Predictions of a model fitted to DFT (not simulated directly):

When amorphous Sr50Al31Ge19 oxide is calculated with ML-r2SCAN+rVV10 (remark: a learned potential made the glass), the elastic modulus (E) is 68 GPa.
When glassy Sn$_{0.11}$Ge$_{0.17}$Te$_{0.05}$S$_{0.67}$ is calculated with ML-r2SCAN+D3 (remark: a learned potential made the glass), the estimated E$_{gap}$ (excl. tail states) is 1.81 eV.
We ran ML-r2SCAN+rVV10 on CuCrP$_2$S$_6$(10$\bar{1}$) (space group No. 14) (from the bulk band edges) and found that its ionization energy is 6.00 eV.
We ran ML-DFT-r2SCAN on CdV on amorphous HfSiO4 (remark: a learned potential made the glass) and found that its unrelaxed work of separation is 0.46 J m-2.
We ran ML-r2SCAN+rVV10 on C$_4$H$_8$TeNO$_3$S$_2$ (space group No. 4) and found that its ΔH$_f$ is -0.38 eV atom⁻¹.
When BiGaO$_3$ (space group No. 62) is calculated with ML-DFT-r2SCAN, the electronic dielectric permittivity ε$_{el}$ (r2SCAN meta-GGA) is 6.10.
When Zr$_3$Se$_2$(101) (space group No. 139) is calculated with ML-r2SCAN+rVV10, the work function φ is 3.65 eV.
We ran ML-r2SCAN with HSE06's shift on amorphous La54Nb36Mg10 oxide (remark: a learned potential made the glass; this method failed a lab check) and found that its estimated Tauc gap is 4.71 eV.
We ran ML-DFT-HSE06 on Na2Mg(NH2)4 (space group P-3c1) and found that its estimated bandgap energy is 3.77 eV.
When the La$_{0.5}$Bi$_{0.5}$Ga$_{0.5}$Y$_{0.5}$O$_3$/LaScO$_3$ heterojunction (substrate: PrScO$_3$(001)) is calculated with an ML model of a dielectric-dependent hybrid+SOC (remark: this method failed a lab check), the conduction band step from the first layer to the second layer is 1.54 eV.
We ran ML-DFT-r2SCAN on SrCa3Hf28N32 (space group Fm-3m) and found that its shear elastic modulus is 175 GPa.
We ran ML-r2SCAN+rVV10 with HSE06 band edges on a film of Mo$_2$C (111) (Pbcn) on K$_2$UO$_4$ (001) (I4/mmm) (remark: this method failed a lab check) and found that its n-type Schottky barrier height is 0.56 eV.
When the (110) surface of ScHfAl2 (space group Cmmm) is calculated with ML-DFT-r2SCAN, the surface energy γ is 1.63 J m-2.
When CaCoO3 (space group P-1) is calculated with ML-r2SCAN+U, the ΔH$_f$ is -1.90 eV atom⁻¹.
We ran ML-DFT-r2SCAN on CaCr$_6$Sn (space group No. 63) and found that its ΔH$_f$ is 0.07 eV atom⁻¹.
When crystalline HfW on amorphous ZrO2 with 2 O/nm² between them is calculated with ML-DFT-r2SCAN (remark: a learned potential made the glass), the unrelaxed work of separation is 4.23 J m-2.
We ran ML-r2SCAN+rVV10 on melt-quenched amorphous Zr–Fe (90 at.% Zr and 10 at.% Fe, ρ = 2.364 g/cm³) (remark: a learned potential made the glass) and found that its formation energy E$_f$ is 0.20 eV atom⁻¹.
When Dy$_7$S$_8$(130) (space group No. 63) is calculated with ML-DFT-r2SCAN, the surface energy γ is 0.70 J m-2.
We ran ML-r2SCAN+rVV10 on PSe(0001) (space group No. 166) (from the bulk band edges) and found that its ionization energy is 4.87 eV.
We ran an ML model of the study of a defect (r2SCAN, against HSE06's band edges) on a Se substitutional on I in Ca$_6$N$_3$I$_2$Br (space group No. 164) (remark: further charges may be stable) and found that its defect formation energy for a midgap Fermi level, minimized over the allowed atomic chemical potentials is 0.35 eV.
When migration of the Ge interstitial in YGe (space group No. 63) (path: the easiest) is calculated with ML-r2SCAN on a learned potential's paths, the migration energy is 0.48 eV.
We ran ML-DFT-r2SCAN on Ta$_2$NbZrCN$_3$ (space group No. 156) and found that its bulk elastic modulus is 317 GPa.
We ran ML-DFT-HSE06 on a Ti substitutional on S in Ir$_2$S$_3$ (space group No. 60) (remark: further charges may be stable) and found that its donor level (+1/0) above E$_v$ is 0.50 eV.
We ran ML-r2SCAN+rVV10 on P41212 TeO2(100) on P63mc InN(10-10) (remark: this method failed a lab check) and found that its separation work is 1.18 J m-2.